Estimated by a model fitted to DFT

formula  theory  remark  work of separation (WoS) [J m⁻²]
Li₂O(111) (antifluorite type) covered by Au(001)  surrogate r2SCAN+rVV10  this method failed a lab check: a work of adhesion's change between two substrates  0.8